Estimates for ideal, clean interfaces

crystal, functional, remark, result
I4/mmm ZrAl3(001) on Pnma CoB(210), ML-estimated r2SCAN+rVV10, -, work of interfacial separation 3.91 J m⁻²
Pa-3 MgTe2(100) on R-3m NaRhO2(10-14), ML-estimated r2SCAN+rVV10, -, work of interfacial separation 0.77 J m⁻²
rhombohedral PdCoO2(01-12) on top of cubic Li2Se(110), ML-estimated r2SCAN+rVV10, this method failed a lab check: work of separation, work of interfacial separation 1.16 J m⁻²
Pnma NiSi(001) on Fm-3m Ni(111), ML-estimated r2SCAN+rVV10, -, work of interfacial separation 4.03 J m⁻²
Fm-3m Co(100) on Fm-3m Fe3Si(100), ML-estimated r2SCAN+rVV10, -, work of interfacial separation 5.02 J m⁻²
La(111) on Li-ended LiAlO2(101) (γ-LiAlO2 structure), ML-estimated r2SCAN+rVV10, this method failed a lab check: a work of adhesion's change between two substrates, work of separation (WoS) 0.89 J m⁻²
hexagonal YCu5(0001) on top of D019 Ti3Al(0001), ML-estimated r2SCAN+rVV10, -, work of interfacial separation 4.04 J m⁻²
orthorhombic RbO(011) on top of rhombohedral CdCl2(0001), ML-estimated r2SCAN+rVV10, -, work of interfacial separation 0.24 J m⁻²
P63/m Nb3Se4(11-20) on Pnma Co2Si(100), ML-estimated r2SCAN+rVV10, -, work of interfacial separation 2.29 J m⁻²
rhombohedral MgB9N(0001) on top of ilmenite-type CaSnO3(0001), ML-estimated r2SCAN+rVV10, -, work of interfacial separation 0.94 J m⁻²
trigonal CuScS2(11-20) on top of cubic PbSe(100), ML-estimated r2SCAN+rVV10, -, work of interfacial separation 0.91 J m⁻²
I4/mcm KN3(001) on Pnnm RuP2(101), ML-estimated r2SCAN+rVV10, -, work of interfacial separation 0.87 J m⁻²